Learned estimates of DFT results for materials that may not exist (not first-principles results):

[ML-r2SCAN+rVV10] Au4Pd8Pt3Rh9Y8 (No. 47): predicted energy band gap = 0.00 eV
[ML-HSE06 hybrid DFT] LiTiO(SbO4) (Pnma): high-frequency relative permittivity = 3.70
[ML-r2SCAN meta-GGA] CuAl deposited on InGaAs2(001): interfacial energy per unit area (γ_int) = 0.93 J/m^2
[ML-HSE06 on a learned potential's paths] Ba7BeGe8O24 (I4mm), Ba migration by the vacancy mechanism, charge: 2, path: the easiest: activation barrier for hopping = 2.66 eV
[ML-r2SCAN meta-GGA] PtTe2 on c-BN(001): interfacial energy per unit area (γ_int) = 4.44 J/m^2
[ML-r2SCAN meta-GGA] Bi in Ru at 700 K: ΔG_seg (bulk → GB) = -1.04 eV
[ML-r2SCAN+rVV10 with HSE06 band edges] Ga(010)/orthorhombic perovskite-structured LaInO3(100): n-type Schottky barrier height = 1.15 eV
[ML-r2SCAN meta-GGA] amorphous W71Co24Si5 (remark: a learned potential made the glass): formation energy per atom (E_form) = 0.30 eV/atom
[ML-r2SCAN meta-GGA] Y6CeO12 (R-3): effective mass of a hole (m*h) = 5.2 m_0
[ML-r2SCAN meta-GGA] (001) K2O6P2Sr surface (No. 12): ionization potential (IP) = 4.27 eV
[ML-r2SCAN meta-GGA] a-Al2O3–SiO2–La2O3 (40 mol% Al2O3, 40 mol% SiO2, 20 mol% La2O3) (remark: a learned potential made the glass): formation energy per atom (ΔEf) = -3.25 eV/atom
[ML-r2SCAN meta-GGA] (111) CaCu6V2 surface (No. 123): E_surf = 1.55 J/m^2
[an ML model of a dielectric-dependent hybrid+SOC] β-In0.5Al1.5O3/β-Al0.75In0.5Ga0.75O3 heterojunction, strained to β-Al0.25Ga1.75O3 (001) (remark: this method failed a lab check): conduction band offset of the second layer with respect to the first layer = -0.77 eV
[ML-r2SCAN meta-GGA] amorphous Ge25Sb25Te43Se7 (remark: a learned potential made the glass): static dielectric constant ε0 = 38.9
[ML-HSE06+SOC] InP0.0625As0.9375/ZnSe heterojunction, strained to GaAs (001) (remark: this method failed a lab check): valence band offset of the first layer with respect to the second layer = 1.20 eV
[ML-r2SCAN+rVV10] ZnGeO3(0001)/Cu2O(111) interface (remark: this method failed a lab check): work of separation W_sep = 1.17 J/m^2
[an ML model of a dielectric-dependent hybrid+SOC] AgNbO3/PbZr0.75Hf0.25O3 on CaZrO3(001) (remark: this method failed a lab check): conduction band offset of the second layer with respect to the first layer = 0.96 eV
[ML-r2SCAN with HSE06 band edges] Sr3MoO6 (R-3), Au on Sr's site (remark: further charges may be stable): E(+1/0) - E_VBM = 1.75 eV
[ML-r2SCAN+rVV10] Hf3Si2(100)/AgAlS2(101) interface (remark: this method failed a lab check): work of separation W_sep = 2.37 J/m^2
[ML-r2SCAN meta-GGA] amorphous B19Si8S46Te27 (remark: a learned potential made the glass): static dielectric constant ε0 = 9.7
[ML-HSE06 with spin-orbit coupling where it matters, over all directions] AlAs4B4N (No. 160): average electron effective mass = 0.31 m_0
[ML-r2SCAN+rVV10] SrSb2Se4 (R3m) (remark: without LO-TO splitting): maximum zone-center phonon frequency (no LO-TO splitting) = 204 cm-1
[ML-HSE06 hybrid DFT] BBrO3Pb2 (No. 150), nitrogen on the oxygen site (N_O) (remark: further charges may be stable): E(0/-1) - E_VBM = 1.53 eV
[an ML model of a learned potential] a-SiO2–La2O3–Al2O3 (55.1 mol% SiO2, 22.5 mol% La2O3, 22.5 mol% Al2O3): ρ_mass = 3.88 g/cc
[ML-r2SCAN+rVV10] AlAs(110)/Sr3Ti2O7(001) interface (remark: this method failed a lab check): work of separation W_sep = 1.08 J/m^2
[an ML model of the study of adsorption in HSE06+D4 (starting from r2SCAN's structures)] (011) BiMo2O7 surface (No. 62): COOH adsorption energy (HSE06+D4) = -0.84 eV
[ML-r2SCAN with HSE06 band edges] ZrPt3 deposited on Ga2AsP(110) (remark: this method failed a lab check): n-type Schottky barrier height = 1.02 eV
[ML-r2SCAN meta-GGA] As2Cs2O6Sn (No. 164), neutral oxygen vacancy (V_O), in the oxygen-rich limit: formation enthalpy = 3.62 eV
[ML-r2SCAN meta-GGA] a-B2O3–La2O3–BaO (31.5 mol% B2O3, 22.3 mol% La2O3, 46.2 mol% BaO) (remark: a learned potential made the glass): static dielectric constant ε0 = 14.0
[ML-DD-RSH-CAM] B5NdO10Zn (No. 14), gallium on the zinc site (Ga_Zn) (remark: further charges may be stable; 4f levels left out): E(0/-1) - E_VBM = 7.33 eV
[ML-r2SCAN with HSE06 band edges] NbC deposited on Si(100), with segregated Hf (remark: this method failed a lab check): n-type Schottky barrier height = 0.31 eV
[ML-r2SCAN+rVV10 with HSE06 band edges] R-3 CaPtF6(11-20) on P-3m1 AgScSe2(10-12), fit 4: valence band offset of the film with respect to the substrate = -3.59 eV